Estimated by a model fitted to DFT

When a nearest-neighbor Cd_{Hf}–C_{O} pair in baddeleyite-type hafnium dioxide is calculated with ML-HSE06 (remark: shallow levels aren't counted), the (0/-) thermodynamic transition level below the conduction band edge is 2.2 eV.

We ran ML-predicted HSE06 on a nearest-neighbor Mn_{i}–Sc_{Ge} pair in alpha-quartz germanium oxide (space group P3_121) (remark: shallow levels aren't counted) and found that its (2+/+) thermodynamic transition level below the conduction band edge is 4.89 eV.

We ran ML-estimated HSE06 on a nearest-neighbor Cu_{i}–Mg_{Hf} pair in monoclinic ordered Hf0.5Zr0.5O2 (space group Pc) (ordered alloy) (remark: shallow levels aren't counted) and found that its (+/0) thermodynamic transition level below the conduction band edge is 4.59 eV.

We ran ML-predicted HSE06 on a nearest-neighbor Ga_{Al}–Ag_{Al} pair in theta-aluminium oxide (remark: shallow levels aren't counted) and found that its (0/-) thermodynamic transition level below the conduction band edge is 5.21 eV.

When a nearest-neighbor Cl_{C}–As_{C} pair in diamond (carbon) is calculated with ML-predicted HSE06 (remark: shallow levels aren't counted), the (+/0) thermodynamic transition level below the conduction band edge is 2.73 eV.

When the complex formed by substitutional Zn on the Si site and substitutional vanadium on the Si site in 4H-carborundum is calculated with ML-predicted HSE06 (remark: shallow levels aren't counted), the (-/2-) thermodynamic transition level below the conduction band edge is 1.08 eV.

We ran ML-HSE06 on F on O's site next to interstitial Li in monoclinic ZrO2 (space group P21/c) (remark: shallow levels aren't counted) and found that its (+/0) thermodynamic transition level below the conduction band edge is 0.4 eV.

We ran ML-predicted HSE06 on a nearest-neighbor N_{i}–Li_{Zn} pair in cubic zinc(II) sulfide (remark: shallow levels aren't counted) and found that its (0/-) thermodynamic transition level below the conduction band edge is 1.91 eV.

When a nearest-neighbor F_{i}–Zn_{Mo} pair in molybdenite (molybdenum(IV) sulfide) (space group P6_3/mmc) is calculated with ML-estimated HSE06 (remark: shallow levels aren't counted), the (0/-) thermodynamic transition level below the conduction band edge is 1.34 eV.

When B on Si's site next to interstitial Be in HfSiO4 (space group I41/amd) is calculated with estimated HSE06 (remark: shallow levels aren't counted), the (-/3-) thermodynamic transition level below the conduction band edge is 0 eV.

We ran ML-predicted HSE06 on a nearest-neighbor Zr_{Ga}–Ag_{Ga} pair in wurtzite gallium mononitride (remark: shallow levels aren't counted) and found that its (0/-) thermodynamic transition level below the conduction band edge is 2.03 eV.

We ran ML-HSE06 on a nearest-neighbor Mn_{Al}–Ca_{Al} pair in wurtzite aluminium nitride (space group P6_3mc) (remark: shallow levels aren't counted) and found that its (+/0) thermodynamic transition level below the conduction band edge is 4.43 eV.

When Y on Be's site next to interstitial O in wurtzite BeO (space group P63mc) is calculated with estimated HSE06 (remark: shallow levels aren't counted), the (2+/+) thermodynamic transition level below the conduction band edge is 9.29 eV.